Estimates, from a fitted model

# ML-estimated enthalpy of formation [eV per atom]
Ag3Th2La3K4F24 -3.5
Pa2O5 -3.9
Au3Pu -0.54
U3B2O12 (R-3c, no. 167) -3.0
ThHg -0.38
PuF4 -3.8
TiTh2Ge -0.57
CePo -1.4